Estimates, from a fitted model

Each compound, then its ML-estimated bulk modulus K [GPa]
Ca2BClAs2 39.1
K24Si136 83
Ba2SeO4 51
Ag3Te2Pd 63
Ga2Er2SrNa2O8 99
Co9Ga3O2 187
Pb0.09Sn0.91S0.92 35.0
Bi10Ir3S2O12 70
Co3Lu2Si5 155
CoBrO (Pmmn) 31.9
Ta3TbO9 171
ZrK2Si3O10 70
Ba4P3 35.5
HfTe 107
Co2KP2 60
V0.1W0.9 298